Task: estimate the ML-HSE06 + SOC result for GaAs0.5625Sb0.4375/AlSb on InP(001) (remark: this method failed a lab check).
Answer: conduction band discontinuity ΔE_c (positive if higher in the second layer) 0.40 eV

Q: What does ML-HSE06 + SOC give for In0.625Ga0.375Sb/In0.125Ga0.875As0.25Sb0.75 on GaSb(001) (remark: this method failed a lab check)?
A: The conduction band discontinuity ΔE_c (positive if higher in the second layer) is -0.17 eV.